Surrogate-model predictions

Compound & Case & Method & Migration barrier [eV] \\
\hline
3C-SiC & iron diffusing interstitially, 3+ charge state & ML-predicted DFT (r2SCAN) & 2.95 \\